Predictions of a model fitted to DFT for possibly hypothetical materials (not calculations):

We ran ML-r2SCAN with HSE06 band edges on Cr incorporated on the Ta sublattice (Cr_Ta) in LaTaO4 (lanthanum tantalate) [P2_1/c, #14] (remark: further charges may be stable) and found that its charge-state transition level (0/-1) referenced to the VBM is 2.08 eV.

We ran ML-r2SCAN on the (112) face of ScCrSi [Pnma, #62] and found that its workfunction is 4.01 eV.

We ran ML-r2SCAN on the (001) face of La3Mn3Fe3Ge7 [C2/m, #12] and found that its surface energy σ is 1.11 J/m2.

When Cu(111) on BP(110) (zinc blende structure) is calculated with ML-r2SCAN+rVV10 (remark: this method failed a lab check), the interfacial cleavage energy is 2.36 J/m2.

We ran ML-r2SCAN+rVV10 on Ir(001)/B-type pentoxide-structured Ta2O5(100) (remark: this method failed a lab check) and found that its interfacial cleavage energy is 1.58 J/m2.

We ran ML-r2SCAN on the (001) face of DyGaSb [Cmcm, #63] and found that its surface energy σ is 0.81 J/m2.

When CrSBr(001) deposited on Cu2MgSiSe4(010) is calculated with ML-r2SCAN+rVV10 (remark: this method failed a lab check), the work of separation (WoS) is 0.22 J/m2.

When Ti(0001)/antifluorite-structured Li2O(111) is calculated with ML-r2SCAN+rVV10 with HSE06 band edges, the n-type Schottky barrier is 3.52 eV.

When glassy Al0.6La0.4O0.529N0.647 is calculated with ML-r2SCAN with HSE06's shift (remark: a learned potential made the glass; this method failed a lab check), the predicted Tauc bandgap E_g is 3.50 eV.

We ran ML-r2SCAN+rVV10 on Ba2Sr2Mn2Mo3S13 [R3m, #160] (at T = 300 K) and found that its k_L (no isotope scattering) is 0.78 W/(m·K).

When Mg(0001) deposited on Si3Ge(110) [diamond structure (100)] is calculated with ML-r2SCAN+rVV10 (remark: this method failed a lab check), the work of separation (WoS) is 1.72 J/m2.

When Si and Te on each other's sites in TeSi2O6 [C2/c, #15] (charge: 0) is calculated with ML-r2SCAN+U, the close anti-site pair energy is 3.67 eV.